{"compound": "Mg0.64Si0.15Al0.12Ta0.09O1.34 glass", "method": "ML-HSE06", "remark": "a learned potential made the glass", "predicted gap with tail states [eV]": 5.06}
{"compound": "LaMg3P3", "space_group": "P6_3/mmc, #194", "method": "ML-HSE06", "electronic permittivity": 7.94}
{"compound": "Co/MgS0.5Se0.375Te0.125 heterojunction, coherently strained to (001)-oriented GaAs", "method": "ML-HSE06+SOC", "remark": "this method failed a lab check", "electron barrier from the first layer into the second [eV]": 0.40}
{"compound": "La2Ru2In", "space_group": "P4/mbm", "system": "neutral La vacancy, La-rich", "method": "ML-r2SCAN", "defect formation energy [eV]": 2.90}
{"compound": "V(110)–PtS2 monolayer interface", "method": "ML-r²SCAN+rVV10", "unrelaxed work of separation [J/m²]": 5.02}
{"compound": "Sb(0001) on MgF2(101) (rutile structure)", "method": "ML-r²SCAN+rVV10 with HSE06 band edges", "electron barrier [eV]": 3.37}
{"compound": "Co2Ni4Pt3", "space_group": "C2/m", "system": "neutral Ni vacancy, Ni-rich", "method": "ML-r2SCAN", "defect formation energy [eV]": 1.30}
{"compound": "HfRh on InAlAs2(001)", "method": "ML-r2SCAN", "interface energy [J/m²]": 0.45}
{"compound": "MgZn3S4", "space_group": "Pmn2_1, #31", "method": "ML-r2SCAN", "energy of formation [eV/atom]": -1.15}
{"compound": "RhGe2", "space_group": "I41/acd", "system": "(112) surface", "method": "ML-r2SCAN", "work function [eV]": 4.61}
{"compound": "C0.6Si0.29O0.11 glass (mass density 2.133 g cm⁻³)", "method": "ML-r²SCAN+rVV10", "remark": "a learned potential made the glass", "Young's modulus [GPa]": 142}
{"compound": "NiAl(110)–GaSe monolayer interface", "method": "ML-r²SCAN+rVV10 with HSE06 band edges", "remark": "this method failed a lab check", "electron barrier [eV]": 1.03}